Output of a DFT surrogate for known or invented materials (not first-principles results):

According to ML-r2SCAN+rVV10, Y8P3Te3S (R-3m) has a modulus of elasticity of 114 GPa.
According to ML-r2SCAN meta-GGA, BaCr (Pm-3m) has a reflectivity (450 nm) of 44.5 %.
According to ML-r2SCAN meta-GGA, HfTi4C4As (Pmma) has a reflectivity (450 nm) of 44.9 %.
At the ML-r2SCAN meta-GGA level, PbZn2La4O9 (R-3m) shows a mean polar LO phonon energy of 53.2 meV.